Compound & Method & Work per unit area to rigidly separate the interface [J m⁻²] \\
\hline
monolayer SnS on WSi2(110) & ML-r²SCAN+rVV10 & 1.51 \\
RuAl(110) contact to ML SnSe & ML-r²SCAN+rVV10 & 2.73 \\
IrO2(110) contact to ML SnS & ML-r²SCAN+rVV10 & 2.58 \\
VS2 contact to ML WSe2 & ML-r²SCAN+rVV10 & 0.35 \\
monolayer ZrS3 on Co(0001) & ML-r²SCAN+rVV10 & 2.44 \\
Rh(110) contact to ML GaSe & ML-r²SCAN+rVV10 & 1.29 \\
CoSi2(111) contact to ML arsenene & ML-r²SCAN+rVV10 & 0.79 \\
Ag(100) contact to ML PtSe2 & ML-r²SCAN+rVV10 & 0.91 \\